BaFeNiP2 in I-4m2, (101) surface; ML-r2SCAN; surface energy 0.9 J/m²